Machine-learning estimates, not calculations

LaRu2(100) (Fd-3m)/Nb5N6(10-10) (P63/mcm) interface by ML-predicted r2SCAN+rVV10 → work of separation 3.99 J/m2
W2B(101) (I4/mcm)/Ru(0001) (P63/mmc) interface by ML-predicted r2SCAN+rVV10 → work of separation 5.44 J/m2
CoAl2O4(111) (Fd-3m)/Al4C3(0001) (R-3m) interface by ML-predicted r2SCAN+rVV10 → work of separation 0.84 J/m2
CoPt(101) (P4/mmm)/Al2Ge2O7(110) (C2/c) interface by ML-predicted r2SCAN+rVV10 (remark: this method failed a lab check: work of separation) → work of separation 0.86 J/m2
Pd(100) (Fm-3m)/PdSe2(001) (Pbca) interface by ML-predicted r2SCAN+rVV10 (remark: this method failed a lab check: work of separation) → work of separation 1.81 J/m2
Pd7Se2(001) (P21/c)/HfGe2(010) (Cmcm) interface by ML-predicted r2SCAN+rVV10 → work of separation 3.08 J/m2
Pm-3m LaCd(100) on I4/mmm Hf3Te2(001) by ML-predicted r2SCAN+rVV10 → work of separation 1.3 J/m2
NiGe(011) (Pnma)/HfSi(210) (Pnma) interface by ML-predicted r2SCAN+rVV10 → work of separation 2.58 J/m2
P42/mnm ZnF2(101) on P-31m BaSb2O6(11-20) by ML-predicted r2SCAN+rVV10 → work of separation 0.97 J/m2
Pm-3m ThTe(111) on P63/mmc NbSe2(0001) by ML-predicted r2SCAN+rVV10 → work of separation 2.25 J/m2
TiW(111) (Fd-3m) [bcc (111)]/TmTl(100) (Pm-3m) interface by ML-predicted r2SCAN+rVV10 → work of separation 3.54 J/m2
Hf2Te(001) (C2/m)/LiO(10-12) (P63/mmc) interface by ML-predicted r2SCAN+rVV10 (remark: this method failed a lab check: work of separation) → work of separation 3.29 J/m2
ZrIr3(110) (Pm-3m)/CuS2(110) (Pa-3) interface by ML-predicted r2SCAN+rVV10 → work of separation 3.85 J/m2
Pm-3m TbZn(100) on P63/mmc Ti(10-10) by ML-predicted r2SCAN+rVV10 → work of separation 3.26 J/m2
P42/mnm MoO2(100) on Pm-3m TbHg(100) by ML-predicted r2SCAN+rVV10 → work of separation 3.74 J/m2
film of NiAl(110) on rock salt-type NaF(001) by ML-predicted r2SCAN+rVV10 (remark: this method failed a lab check: a work of adhesion's change between two substrates) → work of separation 0.45 J/m2
SmRh(110) (Pm-3m)/Ag2BaGeS4(001) (I-42m) interface by ML-predicted r2SCAN+rVV10 (remark: this method failed a lab check: work of separation) → work of separation 1.56 J/m2
P4/mbm Nb3Si2(100) on Im-3m Li(100) by ML-predicted r2SCAN+rVV10 → work of separation 2.22 J/m2
Fm-3m InTe(111) on P63/mmc Ti2InN(0001) by ML-predicted r2SCAN+rVV10 → work of separation 2.6 J/m2
film of Ag(111) on Si3N4(0001) (β-silicon nitride type) by ML-predicted r2SCAN+rVV10 (remark: this method failed its lab check) → work of separation 1.01 J/m2
MgTe2(100) (Pa-3)/SiO2(100) (I-42d) interface by ML-predicted r2SCAN+rVV10 → work of separation 1.72 J/m2
BaSiF6(10-10) (R-3m)/YN(100) (Fm-3m) interface by ML-predicted r2SCAN+rVV10 → work of separation 0.46 J/m2
P63/mmc Co(0001) on P-31m SrSb2O6(11-20) by ML-predicted r2SCAN+rVV10 (remark: this method failed a lab check: work of separation) → work of separation 2.37 J/m2
MoC(10-10) (P-6m2)/Ba2PdF6(100) (Cmce) interface by ML-predicted r2SCAN+rVV10 (remark: this method failed a lab check: work of separation) → work of separation 0.86 J/m2
WC(11-20) (P-6m2)/AlInAs2(112) (P-4m2) [zincblende (110)] interface by ML-predicted r2SCAN+rVV10 (remark: this method failed a lab check: work of separation) → work of separation 2.06 J/m2
Mo(110) (Im-3m)/ZrRu(110) (Pm-3m) interface by ML-predicted r2SCAN+rVV10 → work of separation 5.33 J/m2
I-42m Cu2CdSnTe4(103) on R-3m RbSmO2(0001) by ML-predicted r2SCAN+rVV10 → work of separation 0.54 J/m2
ScGe2(021) (Cmcm)/Co2B(211) (I4/mcm) interface by ML-predicted r2SCAN+rVV10 → work of separation 3 J/m2
Cmcm NiB(111) on Fm-3m BaF2(111) by ML-predicted r2SCAN+rVV10 (remark: this method failed a lab check: work of separation) → work of separation 0.6 J/m2
R-3 Mo3Te4(10-11) on Cmcm CaPtO3(001) by ML-predicted r2SCAN+rVV10 (remark: this method failed a lab check: work of separation) → work of separation 1.04 J/m2
YNi2(111) (Fd-3m)/ZnGeO3(0001) (R-3) interface by ML-predicted r2SCAN+rVV10 (remark: this method failed a lab check: work of separation) → work of separation 3.28 J/m2
Sb2Te(0001) (P-3m1)/CdF2(110) (Fm-3m) interface by ML-predicted r2SCAN+rVV10 (remark: this method failed a lab check: work of separation) → work of separation 0.46 J/m2